Estimates for ideal, clean interfaces

Task: estimate the ML-estimated r²SCAN+rVV10 result for La(001) on PdCoO2(01−12) (remark: this method has passed no lab check, and failed one on pairs that react).
Answer: work of separation 3.1 J/m²

Task: estimate the ML-estimated r²SCAN+rVV10 result for Mg(0001) on VN(001) (rock salt structure) (remark: this method has passed no lab check, and failed one on pairs that react).
Answer: work of separation 1.5 J/m²

Q: What does ML-estimated r²SCAN+rVV10 give for P213 CoSi(110) on Fm-3m Cs2PbCl6(110) (remark: this method failed a lab check: work of separation)?
A: The work of separation is 0.9 J/m².

Task: estimate the ML-estimated r²SCAN+rVV10 result for hexagonal TiB2(10-12) on top of tetragonal NbP(001).
Answer: work of separation 3.9 J/m²

Task: estimate the ML-estimated r²SCAN+rVV10 result for orthorhombic Ti6Ge5(110) on top of cubic LaZn(110).
Answer: work of separation 2.5 J/m²

Q: What does ML-estimated r²SCAN+rVV10 give for Fd-3m MgIn2S4(100) on Pnma Ba3GeO(010)?
A: The work of separation is 1.8 J/m².

Q: What does ML-estimated r²SCAN+rVV10 give for hexagonal YGa2(11-20) on top of pyrochlore Bi2Ir2O7(111)?
A: The work of separation is 2.8 J/m².

Task: estimate the ML-estimated r²SCAN+rVV10 result for fcc Al(111) on top of orthorhombic Cu3Ge(100).
Answer: work of separation 2.3 J/m²

Task: estimate the ML-estimated r²SCAN+rVV10 result for SiC(110) [F-43m] on top of orthorhombic BaSiO3(001).
Answer: work of separation 1.3 J/m²

Q: What does ML-estimated r²SCAN+rVV10 give for orthorhombic IrSi(101) on top of hexagonal Hf(0001)?
A: The work of separation is 4.6 J/m².

Task: estimate the ML-estimated r²SCAN+rVV10 result for monoclinic Ta2Se3(10-1) on top of tetragonal SrO2(001) (remark: this method failed a lab check: work of separation).
Answer: work of separation 0.3 J/m²

Q: What does ML-estimated r²SCAN+rVV10 give for RuAl(110) on RuSi(110) (remark: this method has passed no lab check, and failed one on pairs that react)?
A: The work of separation is 4.4 J/m².

Q: What does ML-estimated r²SCAN+rVV10 give for tetragonal V3B2(110) on top of tetragonal YSi2(001)?
A: The work of separation is 3.8 J/m².

Q: What does ML-estimated r²SCAN+rVV10 give for hexagonal Re(10-11) on top of cubic LuRh2(100)?
A: The work of separation is 4.5 J/m².

Q: What does ML-estimated r²SCAN+rVV10 give for P-6m2 NbN(10-12) on P63/mmc MnSb(10-10)?
A: The work of separation is 2.9 J/m².

Task: estimate the ML-estimated r²SCAN+rVV10 result for orthorhombic ZrPtGe(101) on top of orthorhombic CoB(001).
Answer: work of separation 3.6 J/m²

Q: What does ML-estimated r²SCAN+rVV10 give for fcc Pd(100) on top of orthorhombic Gd3GaO6(110) (remark: this method failed a lab check: work of separation)?
A: The work of separation is 1.6 J/m².

Q: What does ML-estimated r²SCAN+rVV10 give for Pm-3m CuAu3(111) on P63/mmc Ho(0001)?
A: The work of separation is 3.3 J/m².

Task: estimate the ML-estimated r²SCAN+rVV10 result for α-GaGeTe(0001) on top of tetragonal YPO4(100).
Answer: work of separation 0.3 J/m²

Task: estimate the ML-estimated r²SCAN+rVV10 result for Pm-3m CoAl(110) on Pm-3m YZn(110).
Answer: work of separation 3.1 J/m²

Task: estimate the ML-estimated r²SCAN+rVV10 result for P-3m1 Ag2F(10-10) on Pm-3m ZrIr3(100).
Answer: work of separation 2.8 J/m²

Task: estimate the ML-estimated r²SCAN+rVV10 result for hexagonal Hf5Al3N(10-10) on top of cubic MgAg(110).
Answer: work of separation 2.7 J/m²

Q: What does ML-estimated r²SCAN+rVV10 give for Zr(0001) on Ta2Si(101) (remark: this method has passed no lab check, and failed one on pairs that react)?
A: The work of separation is 4.1 J/m².

Task: estimate the ML-estimated r²SCAN+rVV10 result for Li(110) on BaO-terminated BaTiO3(001) (remark: this method failed a lab check: a work of adhesion's change between two substrates).
Answer: work of separation 0.5 J/m²

Q: What does ML-estimated r²SCAN+rVV10 give for Fd-3m YRh2(111) on Pm-3m LaCd(111)?
A: The work of separation is 3.9 J/m².

Task: estimate the ML-estimated r²SCAN+rVV10 result for Sn(100) on Nb2O5(110) (remark: this method failed a lab check: a work of adhesion's change between two substrates).
Answer: work of separation 0.6 J/m²

Q: What does ML-estimated r²SCAN+rVV10 give for P6/mmm YSi2(10-11) on Pm-3m LuMg(100)?
A: The work of separation is 2.5 J/m².

Q: What does ML-estimated r²SCAN+rVV10 give for bcc Cs(110) on top of cubic InP(110) (remark: this method failed a lab check: work of separation)?
A: The work of separation is 0.8 J/m².

Task: estimate the ML-estimated r²SCAN+rVV10 result for L21 Co2FeAl(100) on top of cubic BaS(100) (remark: this method failed a lab check: work of separation).
Answer: work of separation 1.2 J/m²

Q: What does ML-estimated r²SCAN+rVV10 give for Pd(001) on Mo2C(110) (remark: this method has passed no lab check, and failed one on pairs that react)?
A: The work of separation is 4.2 J/m².

Q: What does ML-estimated r²SCAN+rVV10 give for Al3Sc(111) on N-terminated Ta2N(0001) (remark: this method has passed no lab check, and failed one on pairs that react)?
A: The work of separation is 3.1 J/m².

Q: What does ML-estimated r²SCAN+rVV10 give for C2/m Pt3Si(10-1) on Fm-3m KBr(100) (remark: this method failed a lab check: work of separation)?
A: The work of separation is 0.6 J/m².